Ba$_{2}$Cu$_{4}$GaGe$_{3}$ [P$\bar{4}$m2] / ML-r2SCAN / Pugh's ductility index (B/G) 1.9
Y$_{2}$Th$_{2}$Ge$_{2}$SbP [R$\bar{3}$m] / ML-PBEsol / D$_{calc}$ 7.5 g/cm³
Zr$_{2}$SBr$_{2}$ [P$\bar{3}$m1] / ML-r2SCAN+rVV10 / total DOS at the Fermi energy 0.26 per eV per atom
CdHgS$_{2}$ [P$\bar{1}$], at 300 K / ML-r2SCAN / percentage contribution of four-phonon processes to the scattering of heat-carrying phonons 25
Li$_{4}$Sn$_{7}$Hg$_{15}$Pd$_{21}$ [Pm] / ML-r2SCAN+rVV10 / mean atomic volume 18 Å^3/atom
Cu$_{8}$GeS$_{6}$ [Pna2$_{1}$] / ML-r2SCANh / net spin moment 0.00 μB per atom
Y$_{2}$MnPt$_{3}$Au$_{4}$ [P$\bar{4}$m2] / ML-r2SCAN / optical reflectivity R at 650 nm 53 %
Lu$_{6}$UO$_{12}$ [R$\bar{3}$] / ML-r2SCAN shifted to the HSE06 gap / RI at 589 nm (along c) 2.0
NiTe$_{6}$O$_{13}$ [R3] / ML-r2SCAN+U / vibrational Helmholtz energy A$_{vib}$ at 100 K 58 meV per atom
CsCu4S3 [P4/mmm] / ML-r2SCAN / predicted fundamental gap including spin–orbit effects 0.0 eV
TmNiB [P$\bar{6}$m2] / ML-r2SCAN / imaginary dielectric function ε$_{2}$ (interband only) at 1.25 eV 27
Ni$_{4}$Gd$_{3}$In [R$\bar{3}$m] / ML-r2SCAN / highest plasma frequency ω$_{p}$ in any direction 3.7 eV
Zr$_{10}$Ta$_{3}$Mn$_{18}$V$_{2}$Ru$_{12}$ [C2] / ML-r2SCAN / cohesive energy (E$_{coh}$) 5.3 eV/atom
Mg$_{2}$I$_{3}$Cl [C2/m] / ML-r2SCAN+rVV10 / predicted minimum direct band gap with spin-orbit coupling 4.0 eV
BaPd$_{2}$Cu [I4/mmm], neutral vacancy on the Cu sublattice / ML-r2SCAN / change in net magnetic moment per vacancy 0.00 μ_B
Hf$_{4}$CdGaC$_{2}$ [P$\bar{6}$m2] / ML-r2SCAN / −ε$_{1}$/ε$_{2}$ at 633 nm 0.1
CaMgPd$_{2}$Si$_{2}$ [P$\bar{3}$m1] / ML-r2SCAN / σ$_{abs}$/V for a small spherical nanoparticle in water at λ = 700–1350 nm 4.3 μm²/μm³
SrPb$_{7}$Br$_{16}$ [P6$_{3}$/mmc] / ML-r2SCAN+rVV10 / E-modulus 24 GPa
ScAlN$_{2}$(100) [Pmc2$_{1}$] [wurtzite (11-20)] covered by MoO$_{3}$(100) [Pnma] / ML-r2SCAN+rVV10 / dipole-induced potential shift at the interface 2.3 eV
Si0.875Sn0.125/GaP0.625Sb0.375 on GaAs(001) / ML-HSE06 + SOC / predicted band gap of the second layer 1.3 eV
Mn$_{5}$Al [Cmmm] / ML-r2SCAN / B 79 GPa
RbSi$_{2}$O$_{3}$(PO$_{4}$) [P4$_{2}$/m] / ML-r2SCAN+rVV10 / net spin moment 0.00 μB per atom
Ba$_{2}$CrSbO$_{6}$ [P6$_{3}$/mmc] / ML-r2SCAN+U and PBEsol+U / high-frequency polarizability α$_{∞}$ 19 Å³ per formula unit
amorphous In-Sn-Zr-Ge-O (cation ratio In:Sn:Zr:Ge = 54:27:14:5) / ML-r2SCAN+rVV10 (remark: a learned potential made the glass) / average cation coordination number 5.8